Values estimated by a neural network for known or invented materials:

amorphous Si50H23N16O11 at 2.040 g/cm³ by ML-r2SCAN+rVV10 (remark: a learned potential made the glass) => energy of formation -0.6 eV/atom
Ca<sub>2</sub>ZrAl<sub>2</sub>GeO<sub>9</sub> (P1) by ML-HSEsol (remark: without LO-TO splitting) => top zone-centre optical mode 864 cm^-1
BaMn<sub>3</sub>S<sub>4</sub> (I-42d), 300 K by ML-r2SCAN+rVV10 => phonon thermal conductivity of the isotopically pure crystal 1.9 W m-1 K-1
K<sub>2</sub>Ca(SeO<sub>3</sub>)<sub>2</sub> (R-3m) by ML-HSE06 hybrid DFT => estimated bandgap 6.0 eV
crystalline Mo<sub>3</sub>NbN<sub>4</sub> gate on a-ZrO<sub>2</sub>, with 2 O/nm² at the interface by ML-r2SCAN meta-GGA (remark: a learned potential made the glass) => unrelaxed work of separation 3.6 J/m2
Y2O2(CO3) (Cmcm), Rh on C's site by ML-r2SCAN with HSE06 band edges (remark: further charges may be stable) => ε(+/0) − E<sub>v</sub> 1.9 eV
In<sub>0.1875</sub>Al<sub>0.8125</sub>As<sub>0.0625</sub>P<sub>0.9375</sub>/In<sub>0.375</sub>Ga<sub>0.625</sub>As<sub>0.375</sub>P<sub>0.625</sub> heterojunction on GaAs(001) by ML-HSE06 + SOC (remark: this method failed a lab check) => CBM of In<sub>0.375</sub>Ga<sub>0.625</sub>As<sub>0.375</sub>P<sub>0.625</sub> relative to In<sub>0.1875</sub>Al<sub>0.8125</sub>As<sub>0.0625</sub>P<sub>0.9375</sub> 0.1 eV
amorphous silicon-antimony-sulfur (18 at.% Si, 36 at.% Sb and 46 at.% S) by an ML model of a learned potential => density ρ 3.4 g/cm³
InSb (P6<sub>3</sub>mc), Fe-for-In substitution (Fe<sub>In</sub>) by ML-DD-RSH-CAM (remark: further charges may be stable) => acceptor ionization energy (0/−) 0.1 eV
amorphous Zr69La16Mo10Hf5 oxide by ML-r2SCAN+rVV10 (remark: a learned potential made the glass) => energy of formation -3.5 eV/atom
Cs<sub>2</sub>PbCl<sub>6</sub>(110)/Sr<sub>2</sub>Ta<sub>2</sub>O<sub>7</sub>(010) interface by ML-r2SCAN+rVV10 (remark: this method failed a lab check) => ideal work of separation 0.3 J/m2
P6/mmm ThIr5(0001) on P42/mnm MgF2(100) by ML-r2SCAN+rVV10 (remark: this method failed a lab check) => ideal work of separation 0.7 J/m2
Ce(111)–W<sub>2</sub>B(101) interface by ML-r2SCAN+rVV10 (remark: this method failed a lab check) => ideal work of separation 4.0 J/m2
HgCd<sub>3</sub>Ta<sub>4</sub>Se<sub>14</sub> (Pmna), (010) slab by ML-r2SCAN meta-GGA => surface energy 0.2 J/m2
Zn4Ga6PdRh9 (Imm2) by ML-r2SCAN meta-GGA => Drude plasma energy ħΩ_p 4.4 eV
Bi<sub>2</sub>MoO<sub>6</sub>(120) on a CaCl<sub>2</sub>(100) substrate by ML-r2SCAN+rVV10 with HSE06 band edges => VBM of Bi<sub>2</sub>MoO<sub>6</sub> relative to CaCl<sub>2</sub> 0.2 eV
Mg<sub>24</sub>Pt<sub>15</sub>Pd<sub>10</sub> (R3m), neutral vacant Pt site (Va<sub>Pt</sub>), Pt-rich growth conditions by ML-r2SCAN meta-GGA => energy of formation 0.4 eV
Ra<sub>3</sub>Si<sub>6</sub>O<sub>9</sub>N<sub>4</sub> (P3), temperature: 300 by ML-r2SCAN meta-GGA => isotopically pure average lattice thermal conductivity at 300 K (r2SCAN, BTE) 3.1 W m-1 K-1
InSe(0001) (P6<sub>3</sub>/mmc)/KDyS<sub>2</sub>(0001) interface by ML-r2SCAN+rVV10 (remark: this method failed a lab check) => ideal work of separation 0.2 J/m2
In<sub>0.375</sub>Al<sub>0.625</sub>P/GaP<sub>0.5</sub>Sb<sub>0.5</sub> heterojunction on GaAs(001) by ML-HSE06 + SOC (remark: this method failed a lab check) => CBM of GaP<sub>0.5</sub>Sb<sub>0.5</sub> relative to In<sub>0.375</sub>Al<sub>0.625</sub>P 0.3 eV
Bi(0001)–VC(110) interface by ML-r2SCAN+rVV10 (remark: this method failed a lab check) => ideal work of separation 1.5 J/m2
P6/mmm TaB2(0001) on Fm-3m MgO(100) by ML-r2SCAN+rVV10 with HSE06 band edges (remark: this method failed a lab check) => Φ<sub>Bn</sub> 2.9 eV
MnCr<sub>3</sub>P<sub>6</sub>Te<sub>2</sub>O<sub>24</sub> (P1) by ML-r2SCAN meta-GGA => bulk modulus 62 GPa
K(110)–SnO<sub>2</sub>(100) interface by ML-r2SCAN+rVV10 with HSE06 band edges => Φ<sub>Bn</sub> -0.7 eV